Output of a DFT surrogate for materials that may not exist.

N substituting for S (N_S) in monoclinic Cu₂Al₂TeS₃ (space group C2, No. 5) (growth conditions giving the lowest defect formation energy) was studied in ML-r2SCAN with HSE06 band edges (remark: further charges may be stable), where its formation energy (EF = Eg/2) equals 1.73 eV.
Within ML-r2SCAN+rVV10 with HSE06 band edges, a S vacancy (V_S) in monoclinic C₁₂H₂₄S₄ (space group P2₁, No. 4) (growth conditions giving the lowest defect formation energy) (remark: further charges may be stable) is found to have a formation energy (EF = Eg/2) of 1.36 eV.
Within ML-r2SCAN+rVV10 with HSE06 band edges, a Zn antisite on the Ag site (Zn_Ag) in tetragonal AgZn₂InSe₄ (space group I4̄2m, No. 121) (growth conditions giving the lowest defect formation energy) (remark: further charges may be stable) is found to have a formation energy (EF = Eg/2) of 0.06 eV.
Si on V's site in V2O3(SeO3)2 (space group P21/c) (in the growth that favours it most) was studied in ML-r2SCAN+rVV10 with HSE06 band edges (remark: further charges may be stable), where its formation energy (EF = Eg/2) equals 2.33 eV.
Ba substituting for Ga (Ba_Ga) in monoclinic GaAl₃N₄ (space group Cm, No. 8) (growth conditions giving the lowest defect formation energy) was studied in ML-r2SCAN with HSE06 band edges (remark: further charges may be stable), where its formation energy (EF = Eg/2) equals 6.03 eV.
An As vacancy (V_As) in cubic Al₈PAs₇ (space group F4̄3m, No. 216) (growth conditions giving the lowest defect formation energy) was studied in ML-r2SCAN with HSE06 band edges (remark: further charges may be stable), where its formation energy (EF = Eg/2) equals 2.76 eV.
Within ML-r2SCAN with HSE06 band edges, interstitial H (Hᵢ) in rhombohedral Ge₃Ba₂Se₃ (space group R3̄, No. 148) (growth conditions giving the lowest defect formation energy) (remark: further charges may be stable) is found to have a formation energy (EF = Eg/2) of 1.18 eV.
Within ML-r2SCAN with HSE06 band edges, vanadium substituting for W in triclinic Cu₂WO₄ (space group P1̄, No. 2) (growth conditions giving the lowest defect formation energy) (remark: further charges may be stable) is found to have a formation energy (EF = Eg/2) of 0.07 eV.
The O self-interstitial (Oᵢ) in orthorhombic Y₂TiO₅ (space group Pnma, No. 62) (growth conditions giving the lowest defect formation energy) was studied in ML-r2SCAN with HSE06 band edges (remark: further charges may be stable), where its formation energy (EF = Eg/2) equals 1.32 eV.
Within ML-r2SCAN with HSE06 band edges, Cl on O's site in BaCaO2 (space group Pnma) (in the growth that favours it most) (remark: further charges may be stable) is found to have a formation energy (EF = Eg/2) of 0.45 eV.
Within ML-r2SCAN with HSE06 band edges, Gd substituting for Li (Gd_Li) in half-Heusler LiAlGe (growth conditions giving the lowest defect formation energy) (remark: further charges may be stable) is found to have a formation energy (EF = Eg/2) of 2.09 eV.
Within an ML model of the study of a defect (r2SCAN, against HSE06's band edges), interstitial H (Hᵢ) in orthorhombic magnesium orthosilicate (space group Pnma, No. 62) (remark: further charges may be stable) is found to have a defect formation energy at mid-gap under the most favorable growth conditions of 1.51 eV.
A Sb vacancy (V_Sb) in trigonal Ca₂Sb₂Se₅ (space group P3̄m1, No. 164) (growth conditions giving the lowest defect formation energy) was studied in ML-r2SCAN+rVV10 with HSE06 band edges (remark: further charges may be stable), where its formation energy (EF = Eg/2) equals -0.42 eV.
Within an ML model of the study of a defect (r2SCAN, against HSE06's band edges, with one trapped carrier's self-interaction removed), vanadium substituting for Si in tetragonal MgCdSi₂P₄ (space group I4̄, No. 82) (remark: further charges may be stable) is found to have a defect formation energy at mid-gap under the most favorable growth conditions of 1.65 eV.
C on N's site in SiN2 (space group Pa-3) was studied in an ML model of the study of a defect (r2SCAN, against HSE06's band edges) (remark: further charges may be stable), where its defect formation energy at mid-gap under the most favorable growth conditions equals 0.57 eV.
Within an ML model of the study of a defect (r2SCAN, against HSE06's band edges), Nb substituting for W (Nb_W) in monoclinic YWN₃ (space group C2/c, No. 15) (remark: further charges may be stable) is found to have a defect formation energy at mid-gap under the most favorable growth conditions of 1.48 eV.
Within ML-r2SCAN+rVV10 with HSE06 band edges, Zn substituting for Sb (Zn_Sb) in triclinic antimony telluride (space group P1̄, No. 2) (growth conditions giving the lowest defect formation energy) (remark: further charges may be stable) is found to have a formation energy (EF = Eg/2) of 0.66 eV.
Mn substituting for Hf (Mn_Hf) in rhombohedral Sr₆CaHf(BO₃)₆ (space group R3̄, No. 148) (growth conditions giving the lowest defect formation energy) was studied in ML-r2SCAN with HSE06 band edges (remark: further charges may be stable), where its formation energy (EF = Eg/2) equals -0.44 eV.
An Ag vacancy (V_Ag) in monoclinic AgZnInTe₃ (space group Cm, No. 8) (growth conditions giving the lowest defect formation energy) was studied in ML-r2SCAN+rVV10 with HSE06 band edges (remark: further charges may be stable), where its formation energy (EF = Eg/2) equals 0.01 eV.
Y substituting for Hf (Y_Hf) in orthorhombic Hf₃Sn₂S₈ (space group Pbam, No. 55) (growth conditions giving the lowest defect formation energy) was studied in ML-r2SCAN+rVV10 with HSE06 band edges (remark: further charges may be stable), where its formation energy (EF = Eg/2) equals 0.53 eV.
Within ML-r2SCAN with HSE06 band edges, Co on Cu's site in Cu2GaAlSe4 (space group I-42m) (in the growth that favours it most) (remark: further charges may be stable) is found to have a formation energy (EF = Eg/2) of 0.37 eV.
N substituting for O (N_O) in monoclinic lead fluoride sulfate (space group C2/c, No. 15) (growth conditions giving the lowest defect formation energy) was studied in ML-r2SCAN with HSE06 band edges (remark: further charges may be stable), where its formation energy (EF = Eg/2) equals 2.39 eV.
Within ML-r2SCAN+rVV10 with HSE06 band edges, Sn substituting for Te (Sn_Te) in orthorhombic In₂TeS₄ (space group Pnna, No. 52) (growth conditions giving the lowest defect formation energy) (remark: further charges may be stable) is found to have a formation energy (EF = Eg/2) of 0.78 eV.
As substituting for Se (As_Se) in monoclinic Cu₃Ga₃Te₄Se₂ (space group C2, No. 5) (growth conditions giving the lowest defect formation energy) was studied in ML-r2SCAN+rVV10 with HSE06 band edges (remark: further charges may be stable), where its formation energy (EF = Eg/2) equals 0.13 eV.
Within ML-r2SCAN+rVV10 with HSE06 band edges, Mo substituting for Mg (Mo_Mg) in rhombohedral LaMg₃Bi₃ (space group R3̄, No. 148) (growth conditions giving the lowest defect formation energy) (remark: further charges may be stable) is found to have a formation energy (EF = Eg/2) of 2.36 eV.
B on Si's site in Si (space group Fd-3m) was studied in an ML model of the study of a defect (r2SCAN, against HSE06's band edges) (remark: further charges may be stable), where its defect formation energy at mid-gap under the most favorable growth conditions equals 0.83 eV.
K substituting for Ba (K_Ba) in orthorhombic BaTm₂S₄ (space group Pnma, No. 62) (growth conditions giving the lowest defect formation energy) was studied in ML-r2SCAN+rVV10 with HSE06 band edges (remark: further charges may be stable), where its formation energy (EF = Eg/2) equals -0.19 eV.
Within ML-r2SCAN+rVV10 with HSE06 band edges, C substituting for Bi (C_Bi) in orthorhombic Ba₂MgBiSb (space group Cmc2₁, No. 36) (growth conditions giving the lowest defect formation energy) (remark: further charges may be stable) is found to have a formation energy (EF = Eg/2) of 2.93 eV.
Cu substituting for Li (Cu_Li) in monoclinic LiScSi₂O₆ (space group C2/c, No. 15) (growth conditions giving the lowest defect formation energy) was studied in ML-r2SCAN with HSE06 band edges (remark: further charges may be stable), where its formation energy (EF = Eg/2) equals 0.67 eV.
The Mg self-interstitial (Mgᵢ) in orthopyroxene magnesium metagermanate (growth conditions giving the lowest defect formation energy) was studied in ML-r2SCAN with HSE06 band edges (remark: further charges may be stable), where its formation energy (EF = Eg/2) equals 1.39 eV.
Interstitial H (Hᵢ) in monoclinic HfPo₇O₁₆ (space group C2/c, No. 15) (growth conditions giving the lowest defect formation energy) was studied in ML-r2SCAN with HSE06 band edges (remark: further charges may be stable), where its formation energy (EF = Eg/2) equals 0.26 eV.
A W vacancy (V_W) in trigonal TaNb₄GaW₄Se₃S₁₅ (space group P3̄m1, No. 164) (growth conditions giving the lowest defect formation energy) was studied in ML-r2SCAN with HSE06 band edges (remark: further charges may be stable), where its formation energy (EF = Eg/2) equals 3.57 eV.